Within ML-r2SCAN, Zn3Ni4Ag2Rh6 in Pm, no. 6 is found to have an ε″ (interband, 1.25 eV) of 43.4.
Within ML-r2SCAN with HSE06's shift, melt-quenched amorphous Hf0.92La0.08OxNy (N/(N+O) = 0.45) (remark: a learned potential made the glass; this method failed a lab check) is found to have a refractive index n at λ = 633 nm of 2.436.
Within ML-r2SCAN, ordered In0.25Ga0.75N in P-1, no. 2 is found to have an averaged LO-phonon energy ELO of 83.6 meV.
Rb5InBr6 in C2/m was studied in ML-r2SCAN with spin–orbit coupling, where its valence-band spin splitting Δv equals 0.00 meV.
Within ML-r2SCAN+rVV10, the α-B6O(0001)/cubic GaAs(110) interface is found to have an interfacial dipole energy of 0.32 eV.
Ca3Ga11 in Immm, no. 71 was studied in ML-r2SCAN, where its position of the reflectivity dip equals 651 nm.
Within ML-r2SCAN+rVV10 with HSE06 band edges, cobalt on the magnesium site in ordered Mg0.25Cd0.75Te in P-43m, no. 215 (under the most favorable growth conditions for the defect) (remark: further charges may be stable) is found to have a defect formation energy at the valence band maximum (q = +1) of 0.57 eV.
Ag2MnP2O6 in C2/c, no. 15 was studied in ML-r2SCAN+rVV10 and HSE06, where its linear birefringence equals 0.039.